Estimates, from a fitted model

For each compound: ML-estimated band gap [eV]; ML-estimated characteristic Debye temperature [K]; ML-estimated T_m [kelvin]
Cs19Ti19Hg7C4Se19N4 0.94, 162, 1261
CuAu0.8Ag0.2F5 2.00, 219, 662
LaBiSb2S6 1.21, 221, 1121
Sr3Mg2C2O8 5.89, 457, 1559
AsOsSe 0.99, 392, 1665
EuZnPO 1.20, 312, 1610
Zr2MnN2O3 1.77, 518, 2037
Rb10Zn4Si4Se17 2.93, 162, 1047